| Crystal | Functional | Remark | Work of separation [J/m²] |
|---|---|---|---|
| Pm-3m MgPd(110) on I-42d CuGaSe2(101), fit 2 | ML-r²SCAN+rVV10 | this method failed a lab check | 1.28 |
| Cmcm SrSn(010) on P-4m2 Ga2AsP(112) [zincblende (110)] | ML-r²SCAN+rVV10 | this method failed a lab check | 0.86 |
| hexagonal Pt2Ge(11-21)/wolframite-type ZnWO4(110) | ML-r²SCAN+rVV10 | this method failed a lab check | 0.85 |
| cubic TmAu(110)/cubic Si(110) | ML-r²SCAN+rVV10 | this method failed a lab check | 2.61 |
| hexagonal Zr(0001)/rhombohedral BaTiO3(11-20) | ML-r²SCAN+rVV10 | this method failed a lab check | 2.46 |
| Pa-3 MgSe2(100) on P-3m1 Ge2As2Te5(0001) | ML-r²SCAN+rVV10 | this method failed a lab check | 0.31 |
| tetragonal TiSb2(112)/hexagonal SrIn2P2(0001) | ML-r²SCAN+rVV10 | this method failed a lab check | 1.53 |
| cubic CoAl2O4(111)/monoclinic Nb2O5(100) | ML-r²SCAN+rVV10 | this method failed a lab check | 1.51 |
| cubic LaZn(111)/rhombohedral RbDyO2(10-11) | ML-r²SCAN+rVV10 | this method failed a lab check | 0.98 |
| cubic KMgF3(100)/tetragonal InGaP2(100) [zincblende (110)] | ML-r²SCAN+rVV10 | this method failed a lab check | 0.38 |
| tetragonal ZrSiS(001)/trigonal Te(10-10) | ML-r²SCAN+rVV10 | this method failed a lab check | 0.28 |
| cubic ScPd3(111)/cubic TiN(100) | ML-r²SCAN+rVV10 | this method failed a lab check | 2.09 |